MgCl2(0001) (P-3m1)/Nb4O5(101) (P42/nmc) / ML-r²SCAN+rVV10 (remark: this method failed a lab check) / work of interfacial separation: 0.36 J m⁻²
Cu2SnTe3(010) (Imm2)/KAlF4(001) (P4/mbm) / ML-r²SCAN+rVV10 (remark: this method failed a lab check) / work of interfacial separation: 0.14 J m⁻²
Pmn21 Cu2CdGeS4(110) on I-42d AgGaS2(101) / ML-r²SCAN+rVV10 (remark: this method failed a lab check) / work of interfacial separation: 0.56 J m⁻²
Cmcm DyCl3(001) on P-4m2 InGaP2(100) [zincblende (110)] / ML-r²SCAN+rVV10 (remark: this method failed a lab check) / work of interfacial separation: 0.21 J m⁻²